ML estimates for real and hypothetical materials:

Crystal; Space group; Case; Functional; Work function φ [eV]
Pt2AuAl(101) surface; P4/mbm; -; ML-r²SCAN; 5.09
lanthanum aluminum germanide (LaAlGe); P-6m2; (0001) facet; ML-r²SCAN; 2.65
Sc2HfZn2(111) surface; Cmcm; -; ML-r²SCAN; 3.53
V7Cr2Mo2(22-1) surface; C2/m; -; ML-r²SCAN; 4.54